Estimated by a model fitted to DFT

Q: What does ML-r²SCAN+rVV10 give for RuAl(110)/Ni2Si(101)?
A: The interfacial work of separation is 4.41 J/m^2.

Task: estimate the ML-r²SCAN+rVV10 result for P-62m Pd2Ge(10-10) on P-6m2 WC(11-20).
Answer: interfacial work of separation 3.55 J/m^2

Task: estimate the ML-r²SCAN+rVV10 result for Mo3Al2C(100)/BaBr2(100) (remark: this method failed a lab check: work of separation).
Answer: interfacial work of separation 0.84 J/m^2

Task: estimate the ML-r²SCAN+rVV10 result for Na(110) in contact with Ta2C(0001) (remark: this method has passed no lab check, and failed one on pairs that react).
Answer: interfacial work of separation 1.43 J/m^2

Q: What does ML-r²SCAN+rVV10 give for CoGe2(201)/Zr5Si3(10-10)?
A: The interfacial work of separation is 3.48 J/m^2.

Q: What does ML-r²SCAN+rVV10 give for rhombohedral CuAlO2(01-12)/RuS2(100)?
A: The interfacial work of separation is 0.94 J/m^2.

Task: estimate the ML-r²SCAN+rVV10 result for La(001) in contact with CeO2(110) (remark: this method failed a lab check: a work of adhesion's change between two substrates).
Answer: interfacial work of separation 2.33 J/m^2

Task: estimate the ML-r²SCAN+rVV10 result for PbZrO3(001)/ZnGa2Te4(001).
Answer: interfacial work of separation 1.05 J/m^2

Task: estimate the ML-r²SCAN+rVV10 result for Ti3AlN(100)/CuAl2(110).
Answer: interfacial work of separation 2.61 J/m^2

Task: estimate the ML-r²SCAN+rVV10 result for Hf(0001) in contact with brookite-type TiO2(001) (remark: this method failed a lab check: a work of adhesion's change between two substrates).
Answer: interfacial work of separation 2.9 J/m^2

Task: estimate the ML-r²SCAN+rVV10 result for HoRh(111)/Mo5Si3(110).
Answer: interfacial work of separation 3.91 J/m^2

Task: estimate the ML-r²SCAN+rVV10 result for CuAu3(111)/YOF(0001) (remark: this method failed a lab check: work of separation).
Answer: interfacial work of separation 0.44 J/m^2

Task: estimate the ML-r²SCAN+rVV10 result for Fd-3m Ti2C(111) on I41/amd ThSiO4(110) (remark: this method failed a lab check: work of separation).
Answer: interfacial work of separation 2.6 J/m^2

Task: estimate the ML-r²SCAN+rVV10 result for Na(110) in contact with VC(001) (remark: this method has passed no lab check, and failed one on pairs that react).
Answer: interfacial work of separation 1.13 J/m^2

Q: What does ML-r²SCAN+rVV10 give for Pm-3m HoRh(100) on I41/amd HfSiO4(101) (remark: this method failed a lab check: work of separation)?
A: The interfacial work of separation is 2.14 J/m^2.

Task: estimate the ML-r²SCAN+rVV10 result for P-6m2 NbN(10-10) on F-43m CdS(100) (remark: this method failed a lab check: work of separation).
Answer: interfacial work of separation 0.6 J/m^2